Estimated by a model fitted to DFT

We ran ML-estimated HSE06 on the Al_C-Se_Si pair in 4H-SiC and found that its binding energy with the Fermi level at the valence band's top is 0.24 eV.
When a nearest-neighbor pair of interstitial manganese and silver substituting for zirconium in monoclinic ZrO2 is calculated with ML-HSE06 (remark: shallow levels aren't counted), the transition level above valence band (-1/-2) is 3.47 eV.
We ran ML-HSE06 on Co(i) carrying total charge +2 in MgO (Fm-3m) (rock-salt) and found that its rate-limiting migration barrier is 0.68 eV.
When the Te-on-O substitution immediately neighbouring interstitial Ni in θ-Al2O3 (C2/m) is calculated with ML-estimated HSE06, the binding energy with the Fermi level at the valence band's top is -2.01 eV.
We ran ML-estimated r2SCAN on W on the Al site paired with a Al vacancy, q = 0 in AlAs (zinc-blende) and found that its migration enthalpy is 2.23 eV.
When Sc on Ge's site next to interstitial vanadium (V, which isn't a vacancy) in zinc-blende SiGe (F-43m) (an ordered alloy) is calculated with ML-hybrid DFT (HSE06), the binding energy (positive if they attract) (between neutral defects) is 1.66 eV.
We ran ML-estimated HSE06 on the Mo_W-Mo_W pair in bulk 2H-WS2 and found that its binding energy with the Fermi level at the conduction band's bottom is -0.17 eV.
When Be in interstitial configuration [+2] in cubic BN is calculated with ML-r2SCAN, the activation energy for migration is 1.46 eV.